Values estimated by a neural network for materials that may not exist:

[ML-r²SCAN+rVV10] La6P3IrSe2O3 (space group I-4m2, no. 119): Drude plasma energy ħΩ_p = 1.85 eV
[ML-r2SCAN meta-GGA] AcDy2PtSO9 (space group P-31c): hole effective mass = 8.9 mₑ